Machine-learning estimates, not calculations

α-quartz silicon(IV) oxide (#154), Se incorporated on the O sublattice next to Mg incorporated on the Si sublattice / ML-predicted HSE06 (remark: shallow levels aren't counted) / E(+2/+1) - E_VBM 1.87 eV
gallium mononitride (GaN), N interstitial next to Be incorporated on the Ga sublattice / ML-predicted HSE06 (remark: shallow levels aren't counted) / E(+1/0) - E_VBM 1.03 eV
α-aluminum(III) oxide, Ta incorporated on the Al sublattice next to Ga incorporated on the Al sublattice / ML-HSE06 (remark: shallow levels aren't counted) / E(+1/0) - E_VBM 5.77 eV
zinc-blende ZnS (#216), Li at an interstitial site next to Be incorporated on the Zn sublattice / ML-estimated HSE06 (remark: shallow levels aren't counted) / E(+1/-1) - E_VBM 3.17 eV
hafnium(IV) silicate (HfSiO4) (#141), O vacancy next to Re incorporated on the Hf sublattice / surrogate HSE06 (remark: shallow levels aren't counted) / E(+5/+4) - E_VBM 1.03 eV
zinc-blende carborundum, Cl at an interstitial site next to Be at an interstitial site / ML-predicted HSE06 (remark: shallow levels aren't counted) / E(+3/+1) - E_VBM 0.92 eV
cubic diindium trioxide, N at an interstitial site next to Cu at an interstitial site / ML-HSE06 (remark: shallow levels aren't counted) / E(+3/+2) - E_VBM 0.94 eV
zinc-blende SiGe, Si vacancy next to La incorporated on the Si sublattice, an ordered alloy / ML-HSE06 (remark: shallow levels aren't counted) / acceptor ionization energy (0/-1) 0.47 eV
rutile titanium(IV) oxide (#136), Zn incorporated on the Ti sublattice next to Mg incorporated on the Ti sublattice / ML-HSE06 (remark: shallow levels aren't counted) / E(-2/-4) - E_VBM 0.85 eV
HfZrO4 (Pc), Li on Zr's site next to Sc on Hf's site, an ordered alloy / surrogate HSE06 (remark: shallow levels aren't counted) / E(-1/-2) - E_VBM 1.46 eV
C-type yttrium sesquioxide, Co at an interstitial site next to Be incorporated on the Y sublattice / ML-estimated HSE06 (remark: shallow levels aren't counted) / E(-1/-2) - E_VBM 5.18 eV
beta-trisilicon tetranitride, N vacancy next to Na incorporated on the Si sublattice / ML-predicted HSE06 (remark: shallow levels aren't counted) / E(0/-2) - E_VBM 1.91 eV
diamond-cubic Ge (Fd-3m), K on Ge's site next to interstitial F / ML-predicted HSE06 (remark: shallow levels aren't counted) / E(-1/-2) - E_VBM 0.51 eV
monoclinic HfO2 (P21/c), Ba on Hf's site next to Te on O's site / ML-HSE06 (remark: shallow levels aren't counted) / E(+2/0) - E_VBM 2.19 eV
wurtzite AlN (P63mc), Mn on Al's site next to interstitial Li / surrogate HSE06 (remark: shallow levels aren't counted) / E(+3/+2) - E_VBM 0 eV
zinc-blende GaAs (F-43m), Cl on As's site next to a vacancy of As / ML-estimated HSE06 (remark: shallow levels aren't counted) / E(+1/0) - E_VBM 1.14 eV
elemental silicon (Si), substitutional Mg impurity next to a substitutional Ag impurity / ML-HSE06 (remark: shallow levels aren't counted) / E(+1/0) - E_VBM 0.14 eV
beta-Ga2O3 (C2/m), Zn on Ga's site next to interstitial Ni / surrogate HSE06 (remark: shallow levels aren't counted) / E(+2/+1) - E_VBM 0.22 eV
h-boron nitride, K at an interstitial site next to C incorporated on the N sublattice / ML-predicted HSE06 (remark: shallow levels aren't counted) / E(+1/0) - E_VBM 1.13 eV
zinc monoselenide (ZnSe), Se vacancy next to Na incorporated on the Zn sublattice / ML-estimated HSE06 (remark: shallow levels aren't counted) / E(+1/-1) - E_VBM 1.66 eV
m-zirconium(IV) oxide, P incorporated on the O sublattice next to Ag incorporated on the Zr sublattice / ML-predicted HSE06 (remark: shallow levels aren't counted) / E(+4/+2) - E_VBM 1.82 eV
2H-tungsten(IV) sulfide, Sn incorporated on the W sublattice next to Na incorporated on the W sublattice / ML-predicted HSE06 (remark: shallow levels aren't counted) / acceptor ionization energy (0/-1) 0.1 eV
zirconium(IV) silicate (ZrSiO4) (#141), Si vacancy next to Mg incorporated on the Zr sublattice / ML-predicted HSE06 (remark: shallow levels aren't counted) / E(-2/-3) - E_VBM 2.9 eV
α-beryllium monoxide, Sb incorporated on the Be sublattice next to Cl incorporated on the O sublattice / estimated HSE06 (remark: shallow levels aren't counted) / E(+4/+2) - E_VBM 2.44 eV
fluorite calcium difluoride, F vacancy next to Re incorporated on the Ca sublattice / ML-HSE06 (remark: shallow levels aren't counted) / E(+2/+1) - E_VBM 5.93 eV
hexagonal lanthanum sesquioxide, O vacancy next to Se incorporated on the O sublattice / ML-HSE06 (remark: shallow levels aren't counted) / E(+1/0) - E_VBM 4.22 eV
zinc telluride (ZnTe), vanadium at an interstitial site next to B incorporated on the Zn sublattice / ML-estimated HSE06 (remark: shallow levels aren't counted) / E(+1/0) - E_VBM 1.55 eV
c-boron monoarsenide, Mn at an interstitial site next to Se incorporated on the As sublattice / estimated HSE06 (remark: shallow levels aren't counted) / E(+2/+1) - E_VBM 0.56 eV
rhombohedral lanthanum aluminium oxide, Sn incorporated on the Al sublattice next to Mo incorporated on the Al sublattice / ML-estimated HSE06 (remark: shallow levels aren't counted) / acceptor ionization energy (0/-1) 5.02 eV
zinc monoxide (ZnO), Zn interstitial next to K at an interstitial site / surrogate HSE06 (remark: shallow levels aren't counted) / E(+3/+1) - E_VBM 2.32 eV
tetragonal SrTiO3 (I4/mcm), Cd on Ti's site next to Sn on Ti's site / ML-predicted HSE06 (remark: shallow levels aren't counted) / E(0/-2) - E_VBM 0.82 eV
indium monophosphide (InP), Ti incorporated on the In sublattice next to As incorporated on the In sublattice / ML-predicted HSE06 (remark: shallow levels aren't counted) / E(+1/0) - E_VBM 1.06 eV